Formula & Symmetry & System & Functional & Remark & Result \\
\hline
Sr0.5Pb0.5Zr0.25Sn0.75O3/KTa0.25Nb0.75O3 on PbHf0.75Ti0.25O3(001) & - & - & an ML model of a dielectric-dependent hybrid with spin–orbit coupling & this method failed a lab check & conduction-band offset (KTa0.25Nb0.75O3 minus Sr0.5Pb0.5Zr0.25Sn0.75O3) -1.85 eV \\
InCl4 (indium chloride) & C2/m & - & ML-r²SCAN+rVV10 & - & electron effective mass 2.67 m_0 \\
a-La17.8Si14.8Al4.4O63 & - & - & an ML model of a learned potential & - & mass density 4.55 g/cm³ \\
Y2CuGe4Pd5Au & P-4m2 & Ge_{i} migration, path: the easiest & ML-r²SCAN on a learned potential's paths & - & Em 0.35 eV \\
PbTiO3/LaGaO3 on KTa0.5Sb0.5O3(001) & - & - & an ML model of a dielectric-dependent hybrid with spin–orbit coupling & this method failed a lab check & valence-band offset (PbTiO3 minus LaGaO3) 1.18 eV \\
LaNi on amorphous Al2O3 & - & - & ML-r2SCAN & a learned potential made the glass; this method failed a lab check & gate electrode EWF 3.34 eV \\
Rb2Cr4O13 (rubidium chromium oxide) & P21/c & - & ML-r²SCANh & without LO-TO splitting & highest Γ-point phonon frequency 1094 cm^-1 \\
LaScO3/LaIn0.5Lu0.5O3 on KTaO3(001) & - & - & an ML model of a dielectric-dependent hybrid with spin–orbit coupling & this method failed a lab check & valence-band offset (LaScO3 minus LaIn0.5Lu0.5O3) -0.34 eV \\
ZnO (000-1) with a Hf2Ga3 overlayer & - & - & ML-r2SCAN & - & interfacial energy γ -2.69 J/m² \\
Sr6CaSn(BTe3)6 & R-3 & - & ML-r²SCANh & - & low-frequency dielectric constant 14.3 \\
Pnnm CuSe2(010) on 6H SiC(0001)B & - & - & ML-r²SCAN+rVV10 & this method failed a lab check & work of separation 1.89 J/m² \\
Ga0.6875In0.3125N/Al0.875In0.125N heterostructure grown on GaN(0001) & - & - & ML-HSE06 with spin–orbit coupling & this method failed a lab check & conduction-band offset (In0.125Al0.875N minus In0.3125Ga0.6875N) 1.47 eV \\
β-In0.5Al0.5GaO3/β-Al0.25In0.25Ga1.5O3 heterostructure grown on β-Al0.75In0.5Ga0.75O3(010) & - & - & an ML model of a dielectric-dependent hybrid with spin–orbit coupling & this method failed a lab check & valence-band offset (β-Al0.5In0.5GaO3 minus β-Al0.25In0.25Ga1.5O3) 0.15 eV \\
film of crystalline Ti on a-ZrO2, interfacial oxygen 2 nm⁻² & - & - & ML-r2SCAN & a learned potential made the glass; this method failed a lab check & gate electrode EWF 3.52 eV \\
Ge0.84375Si0.15625/Si0.875Ge0.0625Sn0.0625 heterostructure grown on Si0.75Ge0.25(001) & - & - & ML-HSE06 with spin–orbit coupling & this method failed a lab check & conduction-band offset (Si0.875Ge0.0625Sn0.0625 minus Si0.15625Ge0.84375) -0.32 eV \\
intermetallic TiVIrAl & F-43m & - & ML-HSE06 & - & estimated energy band gap 0.95 eV \\
RbLaCoWO6 & P21 & T/K = 300 & ML-r²SCAN+U & - & lattice thermal conductivity κ_pure of isotopically pure material 2.68 W m-1 K-1 \\
stack of two MnBi2Te4 monolayers & - & - & ML-r²SCAN+rVV10 & this method failed a lab check & work of separation 0.301 J/m² \\
FeAl3C3 (iron aluminum carbide) & R3m & (10-17) face, from the bulk band edges & ML-HSE06 & - & ionization potential (IP) 4.73 eV \\
film of In4Se3 (100) on AgCuS (010) & - & - & ML-r²SCAN+rVV10 with HSE06 band edges & - & valence-band offset (In4Se3 minus AgCuS) 0.11 eV \\
SrLu2O4 (strontium lutetium oxide) & Fd-3m & Cl at the O position & ML-r²SCAN with HSE06 band edges & further charges may be stable & charge-state transition level (1+/0) referenced to the VBM 4.81 eV \\
Ti23RuO48 & Cm & - & ML-r²SCAN+U & - & incompressibility 191 GPa \\
Rb3AsSe16 & Fd-3 & - & ML-r²SCAN+rVV10 & - & electron effective mass 1.17 m_0 \\
DyH2 (111)/YN (100) interface & - & - & ML-r²SCAN+rVV10 & this method failed a lab check & work of separation 0.99 J/m² \\